Estimates for ideal, clean interfaces

compound & theory & remark & work of separation W$_{sep}$ [J m-2] \\
\hline
tetragonal Pd$_{4}$S (100) on top of cubic Pt (111) & ML-estimated r2SCAN+rVV10 & - & 3.5 \\
monoclinic PbTi$_{3}$O$_{7}$ (001) on top of trigonal Ag$_{2}$BaS$_{2}$ (0001) & ML-estimated r2SCAN+rVV10 & - & 0.7 \\
cubic Co$_{2}$FeSi (111) on top of tetragonal NiF$_{2}$ (100) & ML-estimated r2SCAN+rVV10 & this method failed a lab check: work of separation & 0.8 \\
tetragonal ZnF$_{2}$ (110) on top of tetragonal Sr$_{4}$P$_{2}$O (110) & ML-estimated r2SCAN+rVV10 & - & 0.8 \\
orthorhombic FeP$_{2}$ (101) on top of tetragonal Ga$_{2}$AsP (001) [zincblende (100)] & ML-estimated r2SCAN+rVV10 & - & 1.8 \\
cubic PdGa (100) on top of cubic Ir (100) & ML-estimated r2SCAN+rVV10 & - & 3.9 \\
P4/mmm K2PtCl4(001) on Fm-3m Rb2TeCl6(100) & ML-estimated r2SCAN+rVV10 & - & 0.5 \\
orthorhombic ScGe (001) on top of tetragonal SeO$_{2}$ (100) & ML-estimated r2SCAN+rVV10 & this method failed a lab check: work of separation & 1.4 \\
Im-3m Cr(110) on Fd-3m LuIr2(100) & ML-estimated r2SCAN+rVV10 & - & 4.4 \\
cubic SnTe (110) on top of cubic DyNiSb (110) & ML-estimated r2SCAN+rVV10 & - & 1.5 \\
cubic Pb (111) on top of tetragonal Ba$_{2}$Nb$_{5}$O$_{9}$ (001) & ML-estimated r2SCAN+rVV10 & - & 0.9 \\
orthorhombic Ti$_{6}$Ge$_{5}$ (110) on top of cubic VRh$_{3}$ (110) & ML-estimated r2SCAN+rVV10 & - & 4.3 \\